Approximate values: calculated results with some random noise added.

In the case of P on Si's site next to a vacancy of O in alpha-quartz SiO2 (P3221), the ε(-1/0) − E_v from approximate HSE06 is about 5.36 eV.
With approximate HSE06, the ε(0/+2) − E_v for the P_Si–V_N pair in β-Si3N4 (remark: P_Si–v_N can rearrange into a lower defect) is 1.56 eV.
With the approximate r2SCAN functional, the ε(+1/+5) − E_v for the C_O–Li_i pair in monoclinic HfO2 (remark: C_O–Li_i(+5) may not be converged) works out to 2.27 eV.
Based on approximate PBE0, the ε(-2/-1) − E_v for V_Zn in B4 ZnO is estimated at 1.20 eV.
Using approximate HSE06, we find that the ε(0/+1) − E_v for Se on Si's site next to a vacancy of Si in diamond cubic Si (Fd-3m) is 0.70 eV.
